Machine-learning estimates for real and hypothetical materials

ML-r²SCAN+rVV10 with HSE06 band edges run on Pm-3n Nb3Ge(110) on Pa-3 FeS2(100) (remark: this method failed a lab check) finished: electron barrier = 0.39 eV
ML-r²SCAN+rVV10 with HSE06 band edges run on Fm-3m Rb2PtCl6(110) on F-43m LiAlSi(110) finished: valence offset (film less substrate) = -2.23 eV
ML-r2SCAN run on MnSiO4 (Cmmm), (100)-oriented surface finished: adsorption energy of O by r2SCAN = 2.80 eV
ML-r2SCAN run on Pt2IrSi2 (C2/m) finished: plasma frequency = 4.65 eV
ML-HSE06 run on MgS (Fm-3m), Ce_Mg center (remark: further charges may be stable) finished: transition level above valence band (+1/0) = 3.52 eV
ML-r2SCAN run on Bi2CoTi6 (P-62m) finished: formation energy = -0.21 eV per atom
ML-r2SCAN run on Cr10FeMnN12 (P4mm) finished: plasma frequency = 1.99 eV
ML-r2SCAN run on glassy (BaO)0.52(TeO2)0.48 (remark: a learned potential made the glass) finished: static dielectric constant = 13.1
ML-r²SCAN+rVV10 run on monolayer arsenene on Cr(110) finished: unrelaxed work of separation = 2.08 J/m²
ML-r2SCAN run on ScTa/amorphous HfO2 gate stack (remark: a learned potential made the glass) finished: unrelaxed work of separation = 3.89 J/m²
ML-r²SCAN with HSE06 band edges run on β-Ga2O3 (001)/ZrPt3 interface (remark: this method failed a lab check) finished: electron barrier = 0.40 eV
ML-r²SCAN+U run on Mn3NiMg4O8 (C222) finished: shear modulus = 100 GPa
ML-r²SCAN+rVV10 with HSE06 band edges run on Ir (001) on MgTiO3 (10−14) finished: electron barrier = 1.66 eV
ML-r²SCAN+rVV10 run on MgO (100)/Ba3P2O8 (0001) (remark: this method failed a lab check) finished: work of separation = 0.36 J/m²
ML-r2SCAN run on a-Ni67Co15Zr12Ta6 (at.%) (remark: a learned potential made the glass; the modulus is about 15% above a fully relaxed glass's) finished: Young's modulus = 130 GPa
ML-r2SCAN run on TiH2N (P4_2/mmc), (112)-oriented surface finished: work function = 3.28 eV
ML-r²SCAN with HSE06 band edges run on PtFeTa2As2 (I-42d), v_Pt center, in the growth regime where the defect forms most readily (remark: further charges may be stable) finished: formation energy with Fermi level in mid gap = 1.77 eV
ML-r²SCAN+rVV10 run on Be2HgSe3 (Cc), (010)-oriented surface finished: surface energy = 0.51 J/m²
ML-r2SCAN run on InCd2AgSe4 (I-42m) finished: hole mass = 0.75 m_e
ML-r²SCAN+rVV10 run on ordered Na0.5Li0.5NpAgTe3 (Cmcm) finished: hole mass = 1.13 m_e
ML-r²SCAN+rVV10 run on InGeSe (R-3m) finished: mean lattice thermal conductivity with one isotope of each element at 300 K by the Boltzmann equation in r2SCAN = 12.1 W/(m K)
ML-r²SCAN+rVV10 with HSE06 band edges run on Ag2SeO4 (001) deposited on Ba2SnO4 (001) finished: valence offset (film less substrate) = -0.04 eV
ML-r2SCAN run on largely disordered MoTl/amorphous Al2O3 gate stack (remark: a learned potential made the glass; this method failed a lab check) finished: effective work function = 3.96 eV
ML-r2SCAN run on VMoLa2 (Cmmm) finished: shear modulus = 16.9 GPa
ML-PBE0 run on SrHfP2O8 (C2/m) finished: static dielectric constant = 11.7
ML-r²SCAN+rVV10 run on Ir2P (100)/FeP2 (101) (remark: this method failed a lab check) finished: work of separation = 4.94 J/m²
ML-r2SCAN run on Nb3Ta/amorphous Al2O3 gate stack (remark: a learned potential made the glass) finished: unrelaxed work of separation = 2.92 J/m²
ML-r²SCAN on a learned potential's paths run on As2O3 (P-42_1c), vacancy-mediated oxygen self-diffusion, ion charge: -2, path: the easiest finished: migration barrier = 0.51 eV
ML-HSE06 with spin–orbit coupling run on interface of In0.875Ga0.125As0.4375P0.5625 with Al0.3125Ga0.6875As0.4375Sb0.5625 on a (001) GaAs substrate (remark: this method failed a lab check) finished: electron barrier from the first layer into the second = 0.63 eV
ML-r²SCAN with HSE06's shift run on glassy Ge46Si54 (at.%) (remark: a learned potential made the glass; this method failed a lab check) finished: estimated Tauc gap = 1.02 eV
ML-r²SCAN with HSE06 band edges run on MgSnO3 (R3c), interstitial Sn, in the growth that favours it most (remark: further charges may be stable) finished: formation energy with Fermi level in mid gap = 0.70 eV
ML-r2SCAN run on Ta3SnS6 (P6_322) finished: plasma frequency = 2.43 eV